Properties predicted by machine learning for real and hypothetical materials (not calculations):

With ML-r2SCAN+rVV10 with HSE06 band edges, we obtain for F-43m AlP(110) on P21/m PbTi3O7(001) a barrier height for holes going from AlP to PbTi<sub>3</sub>O<sub>7</sub> of 1.40 eV.

Calculations on a film of MgF<sub>2</sub>(101) on BaTe<sub>3</sub>(100) with ML-r2SCAN+rVV10 with HSE06 band edges yield a barrier height for holes going from MgF<sub>2</sub> to BaTe<sub>3</sub> of -5.15 eV.

Calculations on a film of BiInO<sub>3</sub>(100) on La<sub>2</sub>GeI<sub>2</sub>(0001) with ML-r2SCAN+rVV10 with HSE06 band edges yield a barrier height for holes going from BiInO<sub>3</sub> to La<sub>2</sub>GeI<sub>2</sub> of -1.63 eV.

With ML-r2SCAN+rVV10 with HSE06 band edges, we obtain for a film of 4H SiC(0001)A on WSe<sub>2</sub>(0001) a barrier height for holes going from SiC to WSe<sub>2</sub> of -0.47 eV.

Calculations on a film of ZnO(11-20) on ZnAl<sub>2</sub>Se<sub>4</sub>(100) with ML-r2SCAN+rVV10 with HSE06 band edges yield a barrier height for holes going from ZnO to ZnAl<sub>2</sub>Se<sub>4</sub> of 0.65 eV.

With ML-r2SCAN+rVV10 with HSE06 band edges, we obtain for a film of MgI<sub>2</sub>(0001) on Ca<sub>3</sub>SiO(100) a barrier height for holes going from MgI<sub>2</sub> to Ca<sub>3</sub>SiO of -4.25 eV.

Calculations on a film of BaCO<sub>3</sub>(101) on Sr<sub>2</sub>V<sub>2</sub>O<sub>7</sub>(001) [P-1] with ML-r2SCAN+rVV10 with HSE06 band edges yield a barrier height for holes going from BaCO<sub>3</sub> to Sr<sub>2</sub>V<sub>2</sub>O<sub>7</sub> of 0.56 eV.

With ML-r2SCAN+rVV10 with HSE06 band edges, we obtain for a film of CaSe(100) on HfPdSn(110) a barrier height for holes going from CaSe to HfPdSn of -2.03 eV.

Calculations on a film of ScAlO<sub>3</sub>(100) on cubic C(110) with ML-r2SCAN+rVV10 with HSE06 band edges yield a barrier height for holes going from ScAlO<sub>3</sub> to C of -2.29 eV.

With ML-r2SCAN+rVV10 with HSE06 band edges, we obtain for I-42d CdSnAs2(110) on P21/c NdCuS2(001) (remark: 4f levels left out) a barrier height for holes going from CdSnAs<sub>2</sub> to NdCuS<sub>2</sub> of 0.67 eV.

With ML-r2SCAN+rVV10 with HSE06 band edges, we obtain for a film of Gd<sub>2</sub>Ti<sub>2</sub>O<sub>7</sub>(100) on MoSe<sub>2</sub>(0001) (remark: 4f levels left out) a barrier height for holes going from Gd<sub>2</sub>Ti<sub>2</sub>O<sub>7</sub> to MoSe<sub>2</sub> of -1.63 eV.

Calculations on a film of Li<sub>2</sub>Te(111) on Li<sub>3</sub>P(10-11) with ML-r2SCAN+rVV10 with HSE06 band edges yield a barrier height for holes going from Li<sub>2</sub>Te to Li<sub>3</sub>P of -0.90 eV.

Calculations on a film of Ge<sub>4</sub>As<sub>2</sub>Te<sub>7</sub>(0001) on rhombohedral LaAlO<sub>3</sub>(0001) with ML-r2SCAN+rVV10 with HSE06 band edges yield a barrier height for holes going from Ge<sub>4</sub>As<sub>2</sub>Te<sub>7</sub> to LaAlO<sub>3</sub> of 2.79 eV.

Calculations on Fm-3m Mg2Si(110) on R32 Si7Te10(01-12) with ML-r2SCAN+rVV10 with HSE06 band edges yield a barrier height for holes going from Mg<sub>2</sub>Si to Si<sub>7</sub>Te<sub>10</sub> of 0.79 eV.

Calculations on Fm-3m PbSe(100) on F-43m BeS(110) with ML-r2SCAN+rVV10 with HSE06 band edges yield a barrier height for holes going from PbSe to BeS of 2.21 eV.

With ML-r2SCAN+rVV10 with HSE06 band edges, we obtain for a film of Li<sub>3</sub>P(0001) on GaAs(111)A, fit 2 a barrier height for holes going from Li<sub>3</sub>P to GaAs of -0.52 eV.

With ML-r2SCAN+rVV10 with HSE06 band edges, we obtain for a film of CdTe(111)B on SrAl<sub>4</sub>O<sub>7</sub>(100) a barrier height for holes going from CdTe to SrAl<sub>4</sub>O<sub>7</sub> of 2.27 eV.

Calculations on R-3m RbNdSe2(10-11) on P4mm BaTiO3(100) with ML-r2SCAN+rVV10 with HSE06 band edges (remark: 4f levels left out) yield a barrier height for holes going from RbNdSe<sub>2</sub> to BaTiO<sub>3</sub> of 1.96 eV.

Calculations on a film of AlSb(110) on BAs(110) with ML-r2SCAN+rVV10 with HSE06 band edges yield a barrier height for holes going from AlSb to BAs of -0.31 eV.

With ML-r2SCAN+rVV10 with HSE06 band edges, we obtain for a film of Cs<sub>2</sub>PbCl<sub>6</sub>(111) on SnSb<sub>2</sub>Te<sub>4</sub>(0001) a barrier height for holes going from Cs<sub>2</sub>PbCl<sub>6</sub> to SnSb<sub>2</sub>Te<sub>4</sub> of -2.41 eV.

Calculations on Fm-3m KF(100) on I4/mcm KN3(001) with ML-r2SCAN+rVV10 with HSE06 band edges yield a barrier height for holes going from KF to KN<sub>3</sub> of -1.75 eV.

With ML-r2SCAN+rVV10 with HSE06 band edges, we obtain for a film of RbO(011) on KMnF<sub>3</sub>(100) a barrier height for holes going from RbO to KMnF<sub>3</sub> of 1.86 eV.

With ML-r2SCAN+rVV10 with HSE06 band edges, we obtain for a film of MgAl<sub>2</sub>O<sub>4</sub>(100) on LaYO<sub>3</sub>(100) a barrier height for holes going from MgAl<sub>2</sub>O<sub>4</sub> to LaYO<sub>3</sub> of -0.82 eV.

With ML-r2SCAN+rVV10 with HSE06 band edges, we obtain for a film of SiC(100) [F-43m] on SrTiO<sub>3</sub>(100) a barrier height for holes going from SiC to SrTiO<sub>3</sub> of 1.66 eV.